Learned estimates of DFT results for real and hypothetical materials (not simulated directly)

ML-r2SCAN with HSE06 band edges predicts that an O self-interstitial in Rb2Na4Te3O9 (P21/c, monoclinic) (in the growth that favours it most) (remark: further charges may be stable) has a formation energy ΔEf with the Fermi level at the center of the bandgap of 1.14 eV.
ML-r2SCAN with HSE06 band edges predicts that ZrNi2Ga on CdTe(001) (remark: this method failed a lab check) has a barrier height ΦBn of 0.29 eV.
ML-r2SCAN+rVV10 with HSE06 band edges predicts that SrF2(110) [Fm-3m] on Sr2NI(10-11) [R-3m] has a valence band offset Ev(SrF2) − Ev(Sr2NI) of -5.21 eV.
ML-r2SCAN+rVV10 gives SnV2O6 (P-31m, trigonal) an estimated electronic band gap of 0.00 eV.
ML-r2SCAN meta-GGA predicts that BaCu2SnTe4(11-21) surface (P3121, trigonal) (from the bulk band edges) has a valence band maximum below the vacuum level of 4.64 eV.
ML-HSE06 + SOC gives the Zn0.1875Mg0.8125S0.75Te0.25–MgS heterointerface on a (001) MgS0.75Te0.25 substrate (remark: this method failed a lab check) a conduction band offset Ec(MgS) − Ec(Zn0.1875Mg0.8125S0.75Te0.25) of 0.15 eV.
ML-r2SCAN+rVV10 gives C22H24O2 (P-1, triclinic) a formation energy from the elements of -0.11 eV/atom.
ML-r2SCAN meta-GGA predicts that the (0001) surface of Sn4Zn (P-3m1) has a surface energy σ of 0.40 J m⁻².
ML-r2SCAN meta-GGA gives EuNiSi2 (Cmcm) a G-modulus of 66 GPa.
ML-r2SCAN+rVV10 gives LaNiCu2(101) surface (Pmma, orthorhombic) a vacuum work function of 2.93 eV.
ML-r2SCAN meta-GGA gives NaGeSb(11-20) surface (P63mc, hexagonal) a valence band maximum below the vacuum level of 3.90 eV.
ML-r2SCAN meta-GGA gives KYbMo2O8 (Pbcn, orthorhombic) (remark: without LO-TO splitting) an ω_max(Γ) of 973 cm⁻¹.